Predictions of a model fitted to DFT for real and hypothetical materials (not simulated directly):

Calculations on Ru2P in contact with c-BN(110) with ML-r2SCAN meta-GGA yield an interface energy of 3.63 J/m².
With ML-r2SCAN meta-GGA, we obtain for Ho in contact with InGaAs2(001) an interface energy of -3.59 J/m².